Machine-learning estimates, not calculations

Q: What does ML-HSE06 give for an Ag_Y substitution paired with a copper atom at an interstitial site in bixbyite Y2O3?
A: The binding energy (positive if they attract) (Ag_Y(-2) + Cu_i(-1) → Ag_Y–Cu_i(-3)) is 0.12 eV.

Task: estimate the ML-r2SCAN result for diffusing K interstitials, q = +1 in litharge-type SnO.
Answer: migration energy 0.53 eV

Task: estimate the ML-HSE06 result for Ca occupying one Ga site immediately neighbouring Cl at an interstitial site in hexagonal GaN.
Answer: pair binding energy for a Fermi level at the conduction band's bottom 0.24 eV

Q: What does ML-predicted HSE06 give for the nearest-neighbour configuration of the La_i defect and substitutional Ga on the La site in hexagonal La2O3 (remark: shallow levels aren't counted)?
A: The energy of the +1/0 transition above the valence band top is 4.43 eV.

Task: estimate the ML-predicted HSE06 result for O on Ce's site next to Sr on Ce's site in fluorite CeO2 (remark: shallow levels aren't counted).
Answer: ε(-4/-6) above the valence band maximum 3.43 eV

Task: estimate the surrogate HSE06 result for the 1NN complex of an interstitial Ni atom with the H_i defect in C (Fd-3m) (remark: shallow levels aren't counted).
Answer: transition level below conduction band (0/-1) 1.27 eV

Task: estimate the ML-predicted HSE06 result for the Ba_Al-Fe_Al complex in alpha-Al2O3 (R-3c).
Answer: binding energy (positive if they attract) (Ba_Al(-1) + Fe_Al(0) → Ba_Al–Fe_Al(-1)) 0.44 eV

Task: estimate the ML-estimated HSE06 result for the Mg_Ti-C_i complex in anatase (TiO2).
Answer: energy gain upon Mg_Ti(-2) + C_i(+1) → Mg_Ti–C_i(-1) 0.6 eV

Task: estimate the surrogate HSE06 result for the S_As substitutional defect in the first coordination shell of a single Hf atom replacing In in CuAu-I ordered InGaAs2 (P-4m2) (an ordered alloy).
Answer: pair binding energy for a Fermi level at mid-gap -0.4 eV

Q: What does ML-predicted HSE06 give for a single P atom replacing Si next to Zr substituting for Si in Si2N2O (Cmc21)?
A: The binding energy of the complex formed via P_Si(+1) + Zr_Si(0) → P_Si–Zr_Si(+1) is 0.4 eV.

Q: What does surrogate HSE06 give for Mn substituting for Al and Ca occupying one Al site on neighbouring sites in wurtzite AlN (remark: shallow levels aren't counted)?
A: The thermodynamic +2/+1 level above the valence band is 0.1 eV.

Task: estimate the ML-estimated HSE06 result for Al on W's site next to Cu on W's site in bulk 2H-WSe2.
Answer: energy released by the reaction Al_W(0) + Cu_W(0) → Al_W–Cu_W(0) 0.87 eV

Q: What does surrogate HSE06 give for the Ga_Si-Mg_Si pair in β-Si3N4?
A: The energy released by the reaction Ga_Si(0) + Mg_Si(0) + h⁺ → Ga_Si–Mg_Si(+1) is 0.53 eV.

Task: estimate the ML-r2SCAN result for interstitial Cr with charge +2 in ZrO2 (P21/c) (monoclinic).
Answer: migration barrier 2.72 eV

Task: estimate the ML-estimated HSE06 result for one Ge atom in place of a host Si atom adjacent to a vacancy left by a missing Si atom in zinc-blende SiC.
Answer: binding energy at E_F = mid-gap -0.03 eV

Q: What does surrogate HSE06 give for a complex of substitutional niobium on the hafnium sublattice and a sodium interstitial in monoclinic HfO2 (P21/c)?
A: The energy lowering upon pairing, Nb_Hf(-1) + Na_i(0) → Nb_Hf–Na_i(-1) is 0.4 eV.

Task: estimate the ML-predicted r2SCAN result for the Ti interstitial with charge 0 in BeO (wurtzite).
Answer: activation energy for migration 1.37 eV

Q: What does ML-predicted HSE06 give for a complex of substitutional F on the O sublattice and interstitial Cu in monoclinic Ga2O3?
A: The binding energy at E_F = the host's own trapped hole's level is -0.77 eV.

Task: estimate the surrogate HSE06 result for a complex of Li in place of one Sn atom and a Cu interstitial in rutile SnO2 (remark: shallow levels aren't counted).
Answer: CBM-referenced depth of ε(+1/0) 2.08 eV

Q: What does ML-HSE06 give for substitutional Mo on the Ge sublattice next to the O vacancy in α-quartz GeO2 (P3121) (remark: shallow levels aren't counted)?
A: The +4/+2 ionization level above the VBM is 1.21 eV.

Task: estimate the ML-predicted HSE06 result for a single Y atom replacing Ga paired with the O_As substitutional defect at nearest-neighbour distance in zinc-blende GaAs (remark: shallow levels aren't counted).
Answer: location of ε(+1/-1) above the valence band edge 0.89 eV

Task: estimate the ML-estimated HSE06 result for a complex of Al replacing a Si atom and Cd replacing a Si atom in alpha-quartz SiO2 (P3221) (remark: shallow levels aren't counted).
Answer: ε(+1/0) − E_V 0.58 eV

Q: What does estimated r2SCAN give for the interstitial I atom with charge +1 in zinc-blende ZnTe?
A: The migration barrier is 0.8 eV.

Q: What does surrogate HSE06 give for the Ga-on-B substitution paired with Ca occupying one B site at nearest-neighbour distance in h-BN?
A: The binding energy with the Fermi level at mid-gap is 0.11 eV.